## HfGe2 on a BeTe(001) substrate
ML-DFT-r2SCAN results
interfacial energy: 0.4 J/m²